Neither calculated nor measured, every value below is a machine-learned model's estimate of what the named method would find. Some random noise has been added.

We report the estimated HSE06 sequential binding energy (energy with which the preformed neutral cluster holds one further neutral interstitial) for the defect in germanium made by adding an extra Zr atom between lattice sites to a vacancy whose nearest neighbours include three Zn as about 2.37 eV.
Here the defect-pair binding energy for the first-neighbour pair formed by an interstitial Zn atom and Ta occupying one Ge site in SiGe (remark: all defects neutral) is given by estimated HSE06 as about 0.95 eV.
Next is substitutional Bi on the Si site at the plane of contact between ZrGe (FeB type) and Si(111) (remark: an idealized interface), where estimated r2SCAN puts the solute segregation energy (energy with the dopant at its preferred interface site less that with it in the semiconductor) at about -1.4 eV.
The estimated HSE06 data give the neutral-state binding energy for a complex of the Fe interstitial and Nb occupying one Ge site at nearest-neighbour separation in SiGe (F-43m) as 2.00 eV.
The short answer is that the estimated HSE06 total vacancy-dopant binding energy for the Zn2PV complex in silicon (remark: all defects neutral) is 4.8 eV.
For reference, the estimated r2SCAN+rVV10 relaxed separation work for Pd(111) in contact with B-type pentoxide-type Nb2O5(111) across an interface containing F at 0.73 monolayer coverage (remark: this method failed a lab check: a work of adhesion's change between two substrates) is 1.32 J/m².
For Be on the Ge sublattice adjacent to the Al interstitial in SiGe (F-43m), the estimated HSE06 defect-pair binding energy (all species neutral, positive for attraction) is about 2.30 eV.
With estimated r2SCAN, the film-substrate work of separation (including relaxation, with the impurity remaining on the surface where it is more stable) for Rh(111) deposited over B at a dose of 1.2e15 cm^-2 on SiO2(111) (α-cristobalite structure) (remark: not checked against measurements) is about 1.21 J/m².
Next is the C_Si substitutional defect placed at the NiSi2-on-Si(110) interface (remark: an idealized interface), where estimated r2SCAN puts the segregation energy (energy change on moving the dopant from inside the semiconductor to its most stable interface site) at 0.1 eV.
Within the estimated r2SCAN approximation, the best-site segregation energy for an interface between Zn and Ge(001) containing one F atom in an interstitial position (remark: an idealized interface) takes the value -1.6 eV.
Applied to Sb at a site normally held by Si where Hf5Ge3 (Mn5Si3 type) meets Si(110) (remark: an idealized interface), estimated r2SCAN gives the interface segregation energy as -1.10 eV.
Density functional theory with estimated HSE06 puts the neutral-pair binding energy for the Ta interstitial directly beside one vanadium atom in an interstitial position in hexagonal La2O3 at about 1.67 eV.
The estimated r2SCAN+rVV10 prediction for the film-substrate work of separation (including relaxation, with the impurity remaining on the surface where it is more stable) of Sn(100) on HfC(001) (rock salt structure) with O at an areal density of 4.7 nm^-2 between them (remark: this method has passed no lab check, and failed one on pairs that react) is about 1.2 J/m².
The estimated r2SCAN value of the dopant segregation energy for a single Ga atom replacing Si at the buried interface of CuSe2-covered Si(001) (remark: an idealized interface) is about -1.3 eV.
The entry for an interface holding 5.3 atoms of Cl per square nanometre between Cu(111) and Ta3N5(011) (pseudobrookite structure) (remark: not checked against measurements) records the estimated r2SCAN relaxed separation work as 0.5 J/m².
The estimated HSE06 number for the binding energy (cost of moving the two defects far apart, all species neutral) of Si (Fd-3m) containing Co at an interstitial site and the Na interstitial as nearest neighbours is 1.31 eV.
